These calculated values have been blurred a little, so none is exact.

For a system consisting of interstitial bromine at the interface of Si0.5Ge0.5 grown on (111)-oriented silicon (areal density 1.95 × 10¹⁴ cm⁻²) (remark: another sort of site lies lower; the alloy is an ordered stand-in), the approximate HSE06 E_seg (from bulk Si) is -0.3 eV.
Approximate HSE06 predicts the Eb (positive if bound) for neutral defects for the aluminum–magnesium complex (Al_Zn–Mg_Zn) in ZnGaInO4 (P2/m, ordered alloy structure) to be about 0.08 eV.
If you need the metastable (4+/3+) defect level below the bottom of the conduction band for N on O's site next to a vacancy of Y in cubic Y2O3 (Ia-3), approximate HSE06 gives about 4.68 eV.
What does approximate PBE0 give for the Eb (positive if bound) for (Zr_Si–Va_Si)^{2-} from Zr_Si^{0} + Va_Si^{2-} of Zr on Si's site next to a vacancy of Si in α-quartz SiO2 (P3221) (remark: Zr_Si–v_Si(-2) can rearrange into a lower defect; Zr_Si–v_Si(-2) may not be converged; Zr_Si–v_Si can rearrange into a lower defect; the host may rearrange around v_Si(-2))? about 2.69 eV.
Based on approximate r2SCAN+rVV10 with HSE06 band edges, the conduction-band offset (GeSe minus Sr2GeSe4) for a GeSe (001) (Pnma)/Sr2GeSe4 (100) (Ama2) stack is estimated at about 0.32 eV.
The approximate HSE06 + SOC data give the valence-band offset (MgS0.4375Te0.5625 minus ZnTe) for the MgSTe (56.25% Te)–ZnTe heterointerface on a (001) GaSb substrate as -0.88 eV.
This section concerns the AlSb–GaSb heterointerface on a (001) GaAs0.125Sb0.875 substrate, whose conduction-band offset (GaSb minus AlSb) in approximate HSE06 + SOC is about -0.1 eV.
The table lists the approximate HSE06 barrier to long-range migration in three dimensions for diffusion of interstitial phosphorus in MgO (Fm-3m, rock-salt, 3+ charge state) as about 2.1 eV.
Next is the selenium–titanium complex (Se_S–Ti_Mo) in 2H-MoS2, where approximate HSE06 puts the Eb (positive if bound) for neutral defects at 0.15 eV.
Applied to the sulfur–vacancy pair (S_C–Va_C) in cubic diamond (C), approximate HSE06 gives the (0/−) defect level above the top of the valence band as 3.4 eV.
As for Va_O-mediated Cl_O diffusion in Ga2O3 (C2/m, β-phase, 1+ charge state), the highest saddle-point energy for solute jumps with approximate HSE06 comes out at about 4.28 eV.
Method: approximate dielectric-dependent hybrid + SOC; property: valence-band offset (Ca0.5Pb0.5TiO3 minus Sr0.5Ca0.5TiO3); structure: the Ca0.5Pb0.5TiO3–Sr0.5Ca0.5TiO3 heterointerface on a (001) SrTiO3 substrate; value: 1.45 eV.
Approximate HSE06 predicts the segregation energy from bulk InP for Si incorporated on Al or In sites at the In0.5Al0.5As/InP(001) heterojunction interface (areal density 1.43 × 10¹⁴ cm⁻²) to be -0.07 eV.
For the conduction-band offset (Hg0.375Cd0.625S minus ZnSe0.5Te0.5) for the ZnSeTe (50% Te)–HgCdS (37.5% Hg) heterointerface on a (110) InP substrate, the approximate HSE06 + SOC value is -1.24 eV.
Using approximate r²SCAN, we find that the vacancy formation energy (VFE) for Ni migration by the vacancy mechanism in Au (Fm-3m, fcc, on Au's site, paired with a vacancy of Au) (remark: 2 of the search's elastic bands or relaxations gave no result, which could hide a lower path) is 0.76 eV.
Property: metastable (0/−) defect level below the bottom of the conduction band; system: a vacancy of Zn next to interstitial H in InGaZnO4 (P2/m, an ordered alloy); approximate HSE06 value: about 2.30 eV.
